- melt-quenched amorphous Si<sub>0.68</sub>Sc<sub>0.32</sub>O<sub>0.998</sub>N<sub>0.561</sub>: ML-r2SCAN+rVV10 (remark: a learned potential made the glass) elastic modulus 129 GPa
- a-Ni<sub>67</sub>Y<sub>26</sub>Ta<sub>7</sub>: ML-r2SCAN (remark: a learned potential made the glass; the modulus is about 15% above a fully relaxed glass's) elastic modulus 81 GPa
- melt-quenched amorphous Sn<sub>20</sub>Se<sub>58</sub>Ti<sub>22</sub>: ML-r2SCAN+rVV10 (remark: a learned potential made the glass) elastic modulus 33.1 GPa
- melt-quenched amorphous Fe<sub>20</sub>In<sub>12</sub>Se<sub>34</sub>Te<sub>34</sub>: ML-r2SCAN+rVV10 (remark: a learned potential made the glass) elastic modulus 26.0 GPa